Surrogate-model predictions

- C-ended W₂C(110) (ζ-Fe2N structure) covered by Y(0001): ML-r2SCAN+rVV10 (remark: this method has passed no lab check, and failed one on pairs that react) separation work 3.9 J/m²
- InSe(0001) [P6₃/mmc]/SnS₂(0001) junction: ML-r2SCAN+rVV10 ideal work of separation (W_sep) 0.2 J/m²